Output of a DFT surrogate for known or invented materials

ML-r2SCAN run on interface between Mo3Ga and Si (001), with segregated Mg finished: interfacial energy γ = 1.17 J m⁻²
ML-r2SCAN run on interface between ScB2 and Si (001) finished: interfacial energy γ = 1.48 J m⁻²
ML-r2SCAN run on La2Sn5 on SiGe(001) finished: interfacial energy γ = 0.36 J m⁻²
ML-r2SCAN run on PdSn4 on ZnO(000-1) finished: interfacial energy γ = 0.85 J m⁻²